Estimates for ideal, clean interfaces

P63/mmc Pt2Si3(0001) on Fm-3m ZrN(100) by estimated r²SCAN+rVV10 -> work of separation 2.37 J/m²